interface of GaAs₀.₃₇₅P₀.₂₅Sb₀.₃₇₅ with Ge, pseudomorphic on Ge(001)
functional: ML-HSE06 with spin–orbit coupling
remark: this method failed a lab check
hole barrier from the first layer into the second: -0.15 eV

In0.4375Al0.5625As/AlAs on GaSb(001)
functional: ML-HSE06 with spin–orbit coupling
remark: this method failed a lab check
hole barrier from the first layer into the second: 0.07 eV

interface of In₀.₈₁₂₅Al₀.₁₈₇₅As₀.₅P₀.₅ with InP, pseudomorphic on Zn₀.₆₂₅Cd₀.₃₇₅Se(001)
functional: ML-HSE06 with spin–orbit coupling
remark: this method failed a lab check
hole barrier from the first layer into the second: 0.18 eV

interface of Al₀.₁₂₅Ga₀.₈₇₅As₀.₁₂₅Sb₀.₈₇₅ with Ga₀.₆₂₅In₀.₃₇₅Sb, pseudomorphic on In₀.₂₅Ga₀.₇₅As(001)
functional: ML-HSE06 with spin–orbit coupling
remark: this method failed a lab check
hole barrier from the first layer into the second: -0.30 eV